{"compound": "Sr3Ga3SbSi2O14", "space_group": "P321", "system": "Mo on Sb's site", "method": "ML-r2SCAN with HSE06 band edges", "remark": "further charges may be stable", "(0/−1) CTL above the VBM [eV]": 4.7}